Estimated by a model fitted to DFT

wurtzite GaN (P63mc), 1NN complex of the Ga monovacancy with one Li atom in place of a host Ga atom
functional: surrogate HSE06
binding energy (positive if they attract) (Fermi level at the valence band's top): 1.8 eV

3C-SiC, Sb occupying one C site in the first coordination shell of the Fe_Si substitutional defect
functional: ML-HSE06
binding energy in the neutral charge state: 0.44 eV

monoclinic HfO2 (P21/c), Nb_Hf-Cr_i complex
functional: estimated HSE06
binding energy (positive if they attract) (Fermi level at the conduction band's bottom): 0.14 eV

α-Al2O3, Cl occupying one O site as a nearest neighbour of Se substituting for O
functional: ML-estimated HSE06
pair binding energy at total charge +1: 0.37 eV